{"formula": "actinium niobium oxide (Ac₁₁Nb₃O₂₄)", "sg": "P1", "xc": "ML-DFT (r2SCAN)", "remark": "without LO-TO splitting", "maximum zone-center phonon frequency (no LO-TO splitting) [cm-1]": 757}
{"formula": "Hg0.5625Cd0.4375Te/Hg0.125Cd0.875Te on CdTe(001)", "xc": "ML-HSE06 + spin-orbit coupling", "remark": "this method failed a lab check", "ΔEv (Hg₀.₅₆₂₅Cd₀.₄₃₇₅Te relative to Hg₀.₁₂₅Cd₀.₈₇₅Te) [eV]": 0.2}
{"formula": "amorphous boron barium oxynitride (Ba/(B+Ba) = 0.42, N/(N+O) = 0.64)", "xc": "ML-r²SCAN+rVV10", "remark": "a learned potential made the glass", "dens. [g/cm^3]": 4.2}
{"formula": "K dissolved in Ag at 700 K", "xc": "ML-DFT (r2SCAN)", "grain boundary segregation free energy [eV]": -0.8}
{"formula": "amorphous Ta-N (40 at.% N, balance Ta, mass density 3.434 g cm⁻³)", "xc": "ML-r²SCAN+rVV10", "remark": "a learned potential made the glass", "elastic modulus [GPa]": 492}
{"formula": "Na3VS4", "sg": "P-6m2", "xc": "ML-r²SCAN+rVV10", "E_f [eV atom⁻¹]": -1.2}
{"formula": "Sc₂Zr₂SiO₁₂B₂", "sg": "C2", "case": "(100)-oriented surface", "xc": "ML-DFT (r2SCAN)", "E_vac − E_VBM [eV]": 7.4}
{"formula": "Ca₈CuSb₁₂Ir₃", "sg": "R3̄m", "xc": "ML-hybrid DFT (HSE06)", "estimated VBM–CBM gap [eV]": 0.0}
{"formula": "K6Na3Al2CoC18N18", "sg": "P21/c", "xc": "ML-hybrid DFT (HSE06)", "electronic contribution to the dielectric constant": 2.2}
{"formula": "intermetallic Zr₂Zn₃Ga", "sg": "Fmmm", "xc": "ML-DFT (r2SCAN)", "resistivity ρ at 300 K [uOhm cm]": 33}
{"formula": "LaGa₀.₅Lu₀.₅O₃/SrHf₀.₇₅Sn₀.₂₅O₃ heterojunction, strained to KNbO₃ (001)", "xc": "an ML model of a dielectric-dependent hybrid + spin-orbit coupling", "remark": "this method failed a lab check", "ΔEv (LaGa₀.₅Lu₀.₅O₃ relative to SrHf₀.₇₅Sn₀.₂₅O₃) [eV]": 0.9}
{"formula": "amorphous Te₀.₃₉Ge₀.₂₉As₀.₁₈Si₀.₁₄", "xc": "ML-r²SCAN+D3", "remark": "a learned potential made the glass", "E_form [eV atom⁻¹]": 0.1}
{"formula": "La₀.₅Y₀.₅Al₀.₇₅Sc₀.₂₅O₃/CaHfO₃ heterojunction, strained to SrTiO₃ (001)", "xc": "an ML model of a dielectric-dependent hybrid + spin-orbit coupling", "remark": "this method failed a lab check", "ΔEv (La₀.₅Y₀.₅Al₀.₇₅Sc₀.₂₅O₃ relative to CaHfO₃) [eV]": 0.3}
{"formula": "NbLa₁₂Sb₃O₂₈", "sg": "C2/m", "case": "F_O defect", "xc": "ML-r²SCAN with HSE06 band edges", "remark": "further charges may be stable", "transition level ε(0/-1) measured from the VBM [eV]": 4.0}
{"formula": "Ir", "sg": "Fm3̄m", "case": "dilute solid solution of germanium", "xc": "ML-DFT (r2SCAN)", "dissolution energy from the elemental solute [eV]": 0.5}
{"formula": "CrPt5In4", "sg": "P4/mmm", "xc": "ML-DFT (r2SCAN)", "E_f [eV atom⁻¹]": -0.5}